Approximate values from a learned model for known or invented materials (not calculations).

With ML-r²SCAN, we obtain for Na2B2Se3S in C2, #5 (at 300 K) a median phonon lifetime (heat-carrying modes) of 2.49 ps.

With ML-r2SCAN+rVV10, we obtain for CdIn4P4S in R3m, #160 (at 300 K) a median phonon lifetime (heat-carrying modes) of 94 ps.

Calculations on Na2TeCl6 in Fm-3m, #225 (at 300 K) with ML-r2SCAN+rVV10 yield a median phonon lifetime (heat-carrying modes) of 2.15 ps.

With ML-r²SCAN, we obtain for Na3SrMnN3 in R-3, #148 (at 300 K) a median phonon lifetime (heat-carrying modes) of 8.8 ps.

Calculations on NiIn2Se4 in P-42m, #111 (at 300 K) with ML-r²SCAN yield a median phonon lifetime (heat-carrying modes) of 22.7 ps.

Calculations on Ga2Hg3Mo9Se18S2 in P-1, #2 (at 300 K) with ML-r2SCAN+rVV10 yield a median phonon lifetime (heat-carrying modes) of 19.3 ps.

With ML-r²SCAN, we obtain for SrCuGaN2 in P3m1, #156 (at 300 K) a median phonon lifetime (heat-carrying modes) of 8.5 ps.

Calculations on cadmium(II) chloride in Fm-3m, #225 (at 300 K) with ML-r²SCAN yield a median phonon lifetime (heat-carrying modes) of 5.4 ps.

Calculations on MgCd2ZnTe4 in I-4, #82 (at 300 K) with ML-r2SCAN+rVV10 yield a median phonon lifetime (heat-carrying modes) of 91 ps.

Calculations on Zn2GeP4 in Pnma, #62 (at 300 K) with ML-r²SCAN yield a median phonon lifetime (heat-carrying modes) of 52 ps.

Calculations on SrTm2Se4 in Pnma, #62 (at 300 K) with ML-r2SCAN+rVV10 yield a median phonon lifetime (heat-carrying modes) of 11.1 ps.

Calculations on ZrPtGe in F-43m, #216 (at 300 K) with ML-r²SCAN yield a median phonon lifetime (heat-carrying modes) of 22.9 ps.

Calculations on monoclinic lithium hexafluorovanadate(III) (at 300 K) with ML-r2SCAN+U yield a median phonon lifetime (heat-carrying modes) of 2.85 ps.

With ML-r2SCAN+U, we obtain for MgSi5O8 in I-4m2 (at 300 K) a median phonon lifetime (heat-carrying modes) of 5.0 ps.

With ML-r²SCAN, we obtain for AlGaCu2Sn4P8 in P21/m (at 300 K) a median phonon lifetime (heat-carrying modes) of 71 ps.

Calculations on ScCr2Mo3P4O21 in R3 (at 300 K) with ML-r2SCAN+U yield a median phonon lifetime (heat-carrying modes) of 10.3 ps.

Calculations on InSc(BO3)2 in R-3, #148 (at 300 K) with ML-r²SCAN yield a median phonon lifetime (heat-carrying modes) of 12.3 ps.

Calculations on Mg2Nd2CoTe2O12 in R-3, #148 (at 300 K) with ML-r2SCAN+U yield a median phonon lifetime (heat-carrying modes) of 10.4 ps.

With ML-r2SCAN+rVV10, we obtain for SmO(PO3) in Pcca, #54 (at 300 K) a median phonon lifetime (heat-carrying modes) of 7.5 ps.

Calculations on YPO3 in R3m, #160 (at 300 K) with ML-r²SCAN yield a median phonon lifetime (heat-carrying modes) of 16.9 ps.

Calculations on InTiF4 in P21/c (at 300 K) with ML-r2SCAN+U+rVV10 yield a median phonon lifetime (heat-carrying modes) of 0.88 ps.

With ML-r2SCAN+U, we obtain for BiCoSbO6 in P42nm (at 300 K) a median phonon lifetime (heat-carrying modes) of 20.9 ps.

Calculations on Mg4NiO5 in C2/m, #12 (at 300 K) with ML-r2SCAN+U+rVV10 yield a median phonon lifetime (heat-carrying modes) of 15.3 ps.

With ML-r2SCAN+U+rVV10, we obtain for Pu2Hf2I3Br9 in P-31m, #162 (at 300 K) a median phonon lifetime (heat-carrying modes) of 13.2 ps.

With ML-r2SCAN+rVV10, we obtain for Ba2SrBi2 in Cmc21 (at 300 K) a median phonon lifetime (heat-carrying modes) of 11.2 ps.

Calculations on KVPS5 in C2/m (at 300 K) with ML-r2SCAN+rVV10 yield a median phonon lifetime (heat-carrying modes) of 2.79 ps.

With ML-r²SCAN, we obtain for Ag3CaNi3AlF14 in R-3m, #166 (at 300 K) a median phonon lifetime (heat-carrying modes) of 1.85 ps.

With ML-r²SCAN, we obtain for LiMg6ScO8 in P4/mmm, #123 (at 300 K) a median phonon lifetime (heat-carrying modes) of 14.3 ps.

Calculations on Al15GdO24 in C2, #5 (at 300 K) with ML-r²SCAN yield a median phonon lifetime (heat-carrying modes) of 13.5 ps.

Calculations on MgGeRuO5 in C2/c, #15 (at 300 K) with ML-r²SCAN yield a median phonon lifetime (heat-carrying modes) of 7.0 ps.

Calculations on KNaSiO3 in Pna2_1, #33 (at 300 K) with ML-r²SCAN yield a median phonon lifetime (heat-carrying modes) of 2.41 ps.

Calculations on Ba3Sm4As2O14 in I41/a (at 300 K) with ML-r²SCAN yield a median phonon lifetime (heat-carrying modes) of 10.1 ps.